# Surrogate-model predictions for known or invented materials (not simulated directly)

NaCu3O2 (I4132) was studied in ML-r2SCAN+U, where its estimated bandgap energy equals 1.4 eV. Within ML-r2SCAN+D4, Nb3S2 (I4/mmm) is found to have an estimated bandgap energy of 0.0 eV.